ML-r2SCAN+rVV10 predicts that amorphous HfO2–SrO–La2O3 (59.5 mol% HfO2, 32.4 mol% SrO, 8.1 mol% La2O3) (remark: a learned potential made the glass) has a density of 7.3 g/cm3. ML-r2SCAN+rVV10 predicts that an Au(100)/RbMnF3(100) junction (remark: this method failed a lab check) has an interfacial work of separation of 0.8 J m⁻². ML-r2SCAN+rVV10 with HSE06 band edges predicts that Zr(10-11)/LaP(100) (remark: this method failed a lab check) has an E_c − E_F at the interface of -0.5 eV. ML-r2SCAN+rVV10 gives an Ag2SiO3(001)/Cu3VSe4(110) junction (remark: this method failed a lab check) an interfacial work of separation of 1.2 J m⁻². ML-r2SCAN with hybrid band edges predicts that a-TiO1.71N0.19 on AlGaAs2 (remark: a learned potential made the glass; this method failed a lab check) has a conduction band lineup (Ti1O1.71N0.19 measured from AlGaAs2) of -0.3 eV. ML-DFT (r2SCAN) gives amorphous Si0.78Al0.22O1.52N0.25 (remark: a learned potential made the glass) a formation energy per atom (ΔE_f) of -2.6 eV atom⁻¹. ML-r2SCAN with HSE06 band edges gives Re2P on an AlGaAs2(001) substrate (remark: this method failed a lab check) an E_c − E_F at the interface of 0.9 eV. ML-r2SCAN+rVV10 gives Ni4Ti3As4 (Pm) a shear modulus G of 75 GPa.